Properties predicted by machine learning for real and hypothetical materials (not first-principles results):

ML-DFT-r2SCAN run on trigonal Nb3Co8Al(10-11) (space group P3m1) finished: WF = 4.3 eV
ML-r2SCAN+rVV10 run on amorphous Al52Si24Hf15Ta9 oxide (remark: a learned potential made the glass) finished: ΔEf = -3.2 eV per atom
ML-DFT-r2SCAN run on orthorhombic Ta6Ru3Fe3C2 (space group Imm2) finished: estimated band gap = 0.0 eV
ML-DFT-r2SCAN run on orthorhombic TmRuSi (space group Pnma) (remark: without LO-TO splitting) finished: highest-frequency Γ mode without LO–TO splitting = 356 cm-1
ML-r2SCAN+U run on monoclinic LiLaCoMoO6 (space group P21) finished: formation energy per atom = -2.5 eV per atom
ML-r2SCAN+rVV10 run on triclinic LiTl3Ag3P3S14 (space group P1) finished: estimated band gap = 1.4 eV
ML-DFT-HSE06 run on Tl4TeF2 (space group I-42d) finished: estimated band gap = 1.4 eV
ML-DFT-r2SCAN run on orthorhombic MgCoH5(101) (space group C2221) finished: surface formation energy = 0.5 J m-2
ML-r2SCAN on a learned potential's paths run on triclinic Pd13S2 (space group P-1), migration of the Pd vacancy, path: the easiest finished: barrier height for migration = 0.7 eV
ML-DFT-PBEsol run on cubic BiPt3 (space group Pm-3m) finished: bulk resistivity at room temperature = 53 micro-ohm cm
ML-DFT-r2SCAN run on tetragonal Zr2PdGe2 (space group P4/mbm) finished: plasma energy ħω_p = 2.4 eV
ML-DFT-r2SCAN run on hexagonal PdPo7O16 (space group P-6m2) finished: static dielectric constant κ = 52
ML-DFT-r2SCAN run on cubic Na4MgHgF8 (space group F-43m) finished: formation energy per atom = -2.9 eV per atom
ML-r2SCAN+rVV10 run on amorphous Ge15Sb43Te42 (remark: a learned potential made the glass) finished: density = 5.9 g/cm^3
ML-r2SCAN+rVV10 run on KMgF3 (100) with a hexagonal MoS2 (0001) overlayer (remark: this method failed a lab check) finished: separation work = 0.3 J m-2
ML-r2SCAN with HSE06's shift run on amorphous Al0.76K0.24O1.26 (remark: a learned potential made the glass; this method failed a lab check) finished: estimated Tauc gap energy ET = 5.2 eV
ML-DFT-r2SCAN run on triclinic Ga3Ag8B4SbO16(010) (space group P-1), from the bulk band edges finished: valence band maximum below the vacuum level = 5.3 eV
ML-r2SCAN+rVV10 run on CsTl2Ge2Cl7 (space group C2/m) finished: average electron effective mass = 0.4 m0
ML-r2SCAN+rVV10 with HSE06 band edges run on rhombohedral LaCa3Bi3 (space group R-3), La self-interstitial (La_i) (remark: further charges may be stable) finished: donor level (+/0) above Ev = 1.2 eV
ML-r2SCAN+rVV10 run on orthorhombic Na5Mg10In4GaS20(310) (space group Pmn21) finished: surface formation energy = 0.7 J m-2
ML-HSE06 + SOC run on interface of Al0.8125In0.1875N with GaP on a (0001) AlN substrate (remark: this method failed a lab check) finished: band offset CBM(GaP) − CBM(In0.1875Al0.8125N) = 0.0 eV
ML-DFT-r2SCAN run on distorted antiperovskite Ca3AsN(010) finished: surface formation energy = 1.0 J m-2
ML-DD-r2SCANH with spin-orbit coupling run on Cs3Rb9Si16P12 (space group P1) finished: estimated band gap = 2.6 eV
ML-DFT-r2SCAN run on monoclinic CuPdTeO6 (space group C2/c), for T = 300 K finished: lattice contribution to thermal conductivity in the isotopically pure limit = 10 W m-1 K-1